Values estimated by a neural network for materials that may not exist

When NaLiZnTe₂ in P3m1 is calculated with ML-r2SCAN+rVV10, the vibrational free energy (298 K) is -39 meV/atom. We ran ML-DFT-r2SCAN on NaTlSe₂ in R3̄m and found that its vibrational free energy (298 K) is -59 meV/atom.